Estimated by a model fitted to DFT

compound, method, remark, separation work [J/m²]
Pm-3m YPt3(111) on P4/nmm LaOF(100), ML-estimated r2SCAN+rVV10, this method failed a lab check: work of separation, 1.15
film of TiAl(110) (P4/mmm) on MoP(10-10) (P-6m2), ML-estimated r2SCAN+rVV10, -, 3.39